Estimates from a network trained on simulations for known or invented materials.

Task: estimate the ML-DFT (r2SCAN) result for a-Ga59Hf22Si19 (at.%) (remark: a learned potential made the glass).
Answer: material density 8.3 g/cm3

Task: estimate the ML-DFT (r2SCAN) result for Ca2 Cl1 Eu1 F7 K1 [I4/mmm].
Answer: electron effective mass m* 32 m0

Task: estimate the ML-DFT (r2SCAN) result for a-Fe90Nb8Si2 (at.%) (remark: a learned potential made the glass).
Answer: E_form 0.1 eV per atom

Task: estimate the ML-DFT (r2SCAN) result for As2 Ba4 Te1 [P-4] (at 300 K).
Answer: lattice thermal conductivity κ_pure of isotopically pure material 1.0 W/(m·K)

Q: What does ML-DFT (r2SCAN) give for a-Co43Cr29Zr13B15 (at.%) (remark: a learned potential made the glass; the modulus is about 15% above a fully relaxed glass's)?
A: The Young's modulus of elasticity is 142 GPa.

Q: What does ML-r2SCAN with HSE06's shift give for non-crystalline Si28S72 (at.%) (remark: a learned potential made the glass; this method failed a lab check)?
A: The estimated E_Tauc is 3.3 eV.

Q: What does ML-r2SCAN+rVV10 give for Rb3Ce3HgB8 [R-3m]?
A: The Drude plasma frequency is 1.8 eV.

Task: estimate the ML-r2SCAN+rVV10 with HSE06 band edges result for 1L-PtS2 in contact with Mg(0001) (remark: this method failed a lab check).
Answer: Schottky barrier Φ_n 1.2 eV